ML estimates.

Within ML-r²SCANh, HgAl4P4Se in Cm is found to have a static permittivity of 10.8.
Within ML-r²SCAN+rVV10, RbRaAsS4 in P21/m is found to have a static permittivity of 8.6.
Within ML-r²SCAN, RbNaNbOF₅ in No. 129 is found to have a static permittivity of 5.74.
Within ML-r²SCAN and HSE06, Li₂MnSiS₄ in No. 121 is found to have a static permittivity of 6.9.
Within ML-r²SCAN+U and HSE06, HfZrNiO₅ in No. 63 is found to have a static permittivity of 15.7.
Within ML-r²SCAN and r²SCAN+rVV10, Ba3TiSiSb4S13 in P32 is found to have a static permittivity of 19.5.
Within ML-HSE06, AlCdAgHgS₄ in No. 156 is found to have a static permittivity of 10.3.
Within ML-r²SCAN, Sr₃ThGaSb₃O₁₄ in No. 4 is found to have a static permittivity of 16.0.
MgNi₃F₈ in No. 143 was studied in ML-r²SCAN, where its static permittivity equals 5.56.
Within ML-r²SCAN, MgTcO₃ in No. 161 is found to have a static permittivity of 17.1.
Ta₃NbIn₄O₁₆ in No. 166 was studied in ML-r²SCAN, where its static permittivity equals 67.
Within ML-r²SCAN+U and HSE06, PbTi₄Ge₆MoF₃₂ in No. 6 is found to have a static permittivity of 12.1.
LuSnSbO6 in P312 was studied in ML-r²SCAN, where its static permittivity equals 11.8.
Within ML-r²SCAN and r²SCAN+rVV10, SbNbO4 in P21/m is found to have a static permittivity of 33.4.
Within ML-r²SCAN+U and HSE06, InVSbO6 in C2/c is found to have a static permittivity of 18.2.
Within ML-r²SCAN+rVV10 and HSE06, Nd2(C3H2O6)3·6H2O in R32 is found to have a static permittivity of 5.28.
Hf₂ON₂ in No. 36 was studied in ML-HSE06, where its static permittivity equals 14.0.
Within ML-r²SCAN, Sr₂MoO₅ in No. 99 is found to have a static permittivity of 11.0.
ZrMnO₃ in No. 55 was studied in ML-HSE06, where its static permittivity equals 35.0.
Within ML-r²SCAN, calcium magnesium tungstate in No. 87 is found to have a static permittivity of 21.9.
Within ML-r²SCAN+U and HSE06, SrZnFe(NO₄)₂ in No. 2 is found to have a static permittivity of 8.8.
Within ML-r²SCAN, CH3NdO7S in P43 is found to have a static permittivity of 7.2.
Ac₃YS₆ in No. 148 was studied in ML-r²SCAN and r²SCAN+rVV10, where its static permittivity equals 11.8.
Within ML-HSEsol, MgMnCd₂TeO₃ in No. 5 is found to have a static permittivity of 11.0.